Approximate values: calculated results with some random noise added.

Note that the approximate r²SCAN migration barrier in all three dimensions for Hf_i diffusion in cubic SiC (No. 216, 3C, 4+ charge state) is about 2.73 eV.
For C_i diffusion in rhombohedral LiTaO3 (lithium tantalum oxide) (No. 161, rhombohedral, 2- charge state) (remark: The lowest form's or the saddle's largest moves, in the smaller cell and then in HSE06, add up to over 0.8 Å, so HSE06's value is less sure), approximate r²SCAN gives the migration barrier in all three dimensions as about 1.28 eV.
Note on F_i diffusion in rhombohedral Al2O3 (aluminum oxide) (No. 167, corundum, 1- charge state): migration barrier in all three dimensions with approximate HSE is 2.3 eV.
The migration barrier in all three dimensions that approximate HSE assigns to Pt migration by the interstitial mechanism in SrTiO3 (I4/mcm, tetragonal, charge +2) is 2.98 eV.
In approximate r²SCAN, the energy barrier for migration within the (1 0 0) plane associated with F migration by the vacancy mechanism in HfO2 (P21/c, monoclinic, on O's site, paired with a vacancy of O, charge +1) is about 2.9 eV.
